Estimated by a model fitted to DFT

We ran estimated HSE06 hybrid DFT on Lu on Hf's site next to P on Hf's site in monoclinic HfO2 (P21/c) and found that its binding energy Eb for (Lu_Hf–P_Hf)⁰ from Lu_Hf⁻¹ + P_Hf⁺¹ (> 0 is attractive) is 0.53 eV.